Surrogate-model predictions for real and hypothetical materials (not calculations)

## Ca$_2$Zr$_{13}$B$_2$S$_{24}$N$_2$O$_4$ (P$\bar{6}$)
ML-r2SCAN meta-GGA results
static dielectric constant: 19.6

## Mn2PoO6 (C2/c)
ML-r2SCANh results
static dielectric constant: 23.5

## Ag$_2$LaScS$_4$ (P4$_2$/mbc)
ML-r2SCAN meta-GGA results
static dielectric constant: 23.8

## LuBeAlO$_4$ (Pnma)
ML-r2SCAN meta-GGA results
static dielectric constant: 11.4

## MgWO$_4$·H$_2$O (P$\bar{1}$)
ML-r2SCAN meta-GGA results
static dielectric constant: 5.74

## Ba$_8$U$_2$As$_6$W$_3$S$_{18}$ (P$\bar{1}$)
ML-r2SCAN meta-GGA results
static dielectric constant: 15.5

## Ca7FeGe3N10 (P31m)
ML-r2SCANh results
static dielectric constant: 16.2

## Na$_2$GaAlO$_4$ (P321)
ML-r2SCANh results
static dielectric constant: 7.2

## Cu(NO$_3$)$_2$ (copper(II) nitrate) (Amm2)
ML-r2SCAN+U and PBEsol+U results
static dielectric constant: 4.72

## ScO(NO3) (I4/m)
ML-r2SCAN meta-GGA results
static dielectric constant: 9.4

## La$_4$H$_8$Cl$_2$IrO$_3$ (C2/c)
ML-r2SCAN+rVV10 and HSE06 results
static dielectric constant: 15.1

## Cs$_2$SrCaBr$_6$ (P2$_1$/c)
ML-r2SCAN meta-GGA results
static dielectric constant: 7.3